# Values estimated by a neural network for possibly hypothetical materials (not first-principles results)

ML-r2SCAN+U run on ZnCu16Sr7O24 in Pmm2 finished: hole effective mass mh* = 1.32 m0